crystal	space group	case	theory	remark	(+1/0) defect level above the top of the valence band [eV]
P	Cmce, no. 64	point defect Se_P	ML-r²SCAN+rVV10 with HSE06 band edges	further charges may be stable	0.1